ML estimates for real and hypothetical materials

| formula | method | remark | result |
|---|---|---|---|
| Ga₀.₀₆₂₅In₀.₉₃₇₅P/GaAs heterojunction (substrate: GaAs(110)) | ML-HSE06 with spin–orbit coupling | this method failed a lab check | electron barrier from In₀.₉₃₇₅Ga₀.₀₆₂₅P into GaAs 0.10 eV |
| Ge₀.₅₃₁₂₅Si₀.₄₆₈₇₅/Ge₀.₆₅₆₂₅Si₀.₃₄₃₇₅ heterojunction (substrate: Ge(110)) | ML-HSE06 with spin–orbit coupling | this method failed a lab check | electron barrier from Si₀.₄₆₈₇₅Ge₀.₅₃₁₂₅ into Si₀.₃₄₃₇₅Ge₀.₆₅₆₂₅ 0.07 eV |
| AlSb/Hg0.4375Cd0.4375Mg0.125S0.6875Se0.125Te0.1875 on InP(001) | ML-HSE06 with spin–orbit coupling | this method failed a lab check | electron barrier from AlSb into Hg₀.₄₃₇₅Cd₀.₄₃₇₅Mg₀.₁₂₅S₀.₆₈₇₅Se₀.₁₂₅Te₀.₁₈₇₅ -1.16 eV |
| Ga₀.₈₁₂₅Al₀.₁₈₇₅N/In₀.₂₅Al₀.₃₁₂₅Ga₀.₄₃₇₅N heterojunction (substrate: GaN(0001)) | ML-HSE06 with spin–orbit coupling | this method failed a lab check | electron barrier from Al₀.₁₈₇₅Ga₀.₈₁₂₅N into In₀.₂₅Al₀.₃₁₂₅Ga₀.₄₃₇₅N -0.53 eV |
| Si₀.₂₈₁₂₅Ge₀.₅₉₃₇₅Sn₀.₁₂₅/Ge₀.₀₉₃₇₅Si₀.₉₀₆₂₅ heterojunction (substrate: Si₀.₇₅Ge₀.₂₅(001)) | ML-HSE06 with spin–orbit coupling | this method failed a lab check | electron barrier from Si₀.₂₈₁₂₅Ge₀.₅₉₃₇₅Sn₀.₁₂₅ into Si₀.₉₀₆₂₅Ge₀.₀₉₃₇₅ -0.25 eV |
| Al₀.₁₈₇₅Ga₀.₈₁₂₅As₀.₃₇₅P₀.₆₂₅/In₀.₃₁₂₅Al₀.₆₈₇₅As₀.₅P₀.₅ heterojunction (substrate: GaAs(001)) | ML-HSE06 with spin–orbit coupling | this method failed a lab check | electron barrier from Al₀.₁₈₇₅Ga₀.₈₁₂₅As₀.₃₇₅P₀.₆₂₅ into In₀.₃₁₂₅Al₀.₆₈₇₅As₀.₅P₀.₅ -0.03 eV |
| ZnTe₀.₆₈₇₅Se₀.₃₁₂₅/InAs heterojunction (substrate: Zn₀.₈₁₂₅Mg₀.₁₈₇₅Te(001)) | ML-HSE06 with spin–orbit coupling | this method failed a lab check | electron barrier from ZnSe₀.₃₁₂₅Te₀.₆₈₇₅ into InAs -1.19 eV |
| GaSb/Cd₀.₃₁₂₅Hg₀.₆₈₇₅Se heterojunction (substrate: InAs(001)) | ML-HSE06 with spin–orbit coupling | this method failed a lab check | electron barrier from GaSb into Hg₀.₆₈₇₅Cd₀.₃₁₂₅Se -1.20 eV |